In₂Mg₂Te₅ [P-3m1] was studied in ML-r²SCAN and r²SCAN+rVV10, where its electronic dielectric constant equals 8.1.
the Zr₅Si₃ (0001) (P6₃/mcm)/Bi₂O₂Se (101) (I4/mmm) interface, coincidence cell 2 was studied in ML-r²SCAN+rVV10 (remark: this method failed a lab check), where its interface separation energy equals 3.02 J m⁻².
Within ML-r²SCAN, the (10-3) surface of LiMgSn2TaC2O3 [P21/m] is found to have an electron work function of 4.19 eV.
Within ML-r²SCAN+rVV10 with HSE06 band edges, a Ti (0001)/TiO₂ (110) (rutile type) stack is found to have a ΦBn of 0.26 eV.
Within ML-HSE06, Ag(C₆H₄N₂)₂(NO₃) [C2] is found to have an estimated energy gap of 2.90 eV.
Within ML-r²SCAN, amorphous Al₀.₇₈Si₀.₁₃Ti₀.₀₉Ox (remark: a learned potential made the glass) is found to have a static relative permittivity of 8.9.
RbAsSi7P2 [P21/m] (temperature: 300) was studied in ML-r²SCAN, where its isotropic average of the lattice thermal conductivity tensor at 300 K without isotopic disorder (phonon Boltzmann equation, r2SCAN meta-GGA) equals 6.8 W m-1 K-1.
Within ML-r²SCAN, ThP2 [P4/mmm] is found to have an unscreened plasma frequency of 4.80 eV.
Within ML-r²SCAN, without spin-orbit coupling, over all directions, Al₃B₃Be₃S₁₆Th₂ [P1] is found to have an effective mass of electrons of 1.48 mₑ.
Fm-3m MnO(100) on I-4 Cu2ZnSnS4(001) was studied in ML-r²SCAN+rVV10 with HSE06 band edges, where its valence band offset of the film with respect to the substrate equals -0.58 eV.
amorphous Ta₀.₇₆Si₀.₁₂Hf₀.₁₂Ox was studied in ML-r²SCAN+rVV10 (remark: a learned potential made the glass), where its E-modulus equals 91 GPa.
Within an ML model of a dielectric-dependent hybrid + spin-orbit coupling, the junction between NaSbO₃ and Bi₀.₅Y₀.₅ScO₃ grown on SrTiO₃(001) (remark: this method failed a lab check) is found to have a conduction band offset of the second layer with respect to the first layer of 2.59 eV.
Within ML-r²SCAN+rVV10, amorphous Mg₀.₇₆Ge₀.₂₄Ox (remark: a learned potential made the glass) is found to have an energy of formation ΔEf of -2.57 eV per atom.
Within ML-r²SCAN, the amorphous HfO₂/crystalline Nb₃YN₄ interface, with 7 interfacial O atoms per nm² (remark: a learned potential made the glass; this method failed a lab check) is found to have an effective metal work function of 4.68 eV.
The (01-12) surface of Tl8USe6 [R-3] was studied in ML-r²SCAN+rVV10, where its surface energy equals 0.31 J m⁻².
Within ML-HSE06, BaSrZn2Se4 [Pa-3] is found to have an electronic dielectric constant of 5.69.